Machine-learning estimates, not calculations

| Compound | Functional | Remark | Work of separation [J/m²] |
|---|---|---|---|
| potassium arsenide (0001) (P63/mmc)/zinc metatitanate (0001) (R-3) interface | ML-estimated r²SCAN+rVV10 | - | 1.04 |
| nickel monoboride (010) (Cmcm)/silver aluminum selenide (101) (I-42d) interface | ML-estimated r²SCAN+rVV10 | this method failed a lab check: work of separation | 1.29 |
| NbIr3(100) (Pm-3m)/Ba3SnO(110) (Pm-3m) interface | ML-estimated r²SCAN+rVV10 | - | 2.18 |
| Pt(111) on MgB2(10−11) (aluminium diboride structure) | ML-estimated r²SCAN+rVV10 | this method has passed no lab check, and failed one on pairs that react | 3.9 |
| Ta2AlC(0001) (P63/mmc)/Co2MnAl(100) (Fm-3m) interface | ML-estimated r²SCAN+rVV10 | - | 5.05 |
| R-3m CuRhO2(10-14) on I41/amd HfSiO4(100) | ML-estimated r²SCAN+rVV10 | - | 0.65 |
| YGe3(010) (Cmcm)/CaZn2As2(10-11) (P-3m1) interface | ML-estimated r²SCAN+rVV10 | this method failed a lab check: work of separation | 1.44 |
| dicobalt silicide (001) (Pnma)/hafnium disulfide (0001) (P-3m1) interface | ML-estimated r²SCAN+rVV10 | this method failed a lab check: work of separation | 0.96 |
| Fm-3m VN(100) on Pm-3m RbCaF3(100) | ML-estimated r²SCAN+rVV10 | this method failed a lab check: work of separation | 0.55 |
| ditantalum boride (101)–chromium(110) interface | ML-estimated r²SCAN+rVV10 | this method has passed no lab check, and failed one on pairs that react | 4.33 |
| layered boron nitride-type boron nitride (0001)–strontium(111) interface | ML-estimated r²SCAN+rVV10 | this method failed its lab check | 0.26 |
| nickel monosilicide (001) (Pnma)/tetrapalladium sulfide (001) (P-421c) interface | ML-estimated r²SCAN+rVV10 | - | 4.17 |
| V6Si5(010) (Ibam)/cobalt(110) (Fm-3m) interface | ML-estimated r²SCAN+rVV10 | - | 4.62 |
| tungsten diphosphide (010) (Cmc21)/PdCu3(100) (Pm-3m) interface | ML-estimated r²SCAN+rVV10 | - | 2.41 |
| Fm-3m YPo(100) on Fd-3m YPt2(110) | ML-estimated r²SCAN+rVV10 | - | 2.13 |
| KHoS2(0001) (R-3m)/La2GeI2(0001) (R-3m) interface | ML-estimated r²SCAN+rVV10 | - | 0.22 |
| Fd-3m YPt2(110) on P6/mmm YGa2(10-11) | ML-estimated r²SCAN+rVV10 | - | 2.86 |
| P63/mmc Zr2InN(0001) on Pm-3m YPt3(111) | ML-estimated r²SCAN+rVV10 | - | 4.34 |
| palladium(110) (Fm-3m)/trinickel diselenide (10-11) (R32) interface | ML-estimated r²SCAN+rVV10 | - | 2.23 |
| Fm-3m Pt(100) on I4/mmm Pt2Si(100) | ML-estimated r²SCAN+rVV10 | - | 3.79 |
| Nb5Te4(110) (I4/m)/CaAg(010) (Cmcm) interface | ML-estimated r²SCAN+rVV10 | - | 0.93 |
| platinum(110) (Fm-3m)/LaRh(010) (Cmcm) interface | ML-estimated r²SCAN+rVV10 | - | 4.13 |
| ditantalum boride (101) (I4/mcm)/Co2AlSi2(01-11) (P-3m1) interface | ML-estimated r²SCAN+rVV10 | - | 4.01 |
| platinum(111) (Fm-3m)/diiridium phosphide (100) (Fm-3m) interface | ML-estimated r²SCAN+rVV10 | - | 4.42 |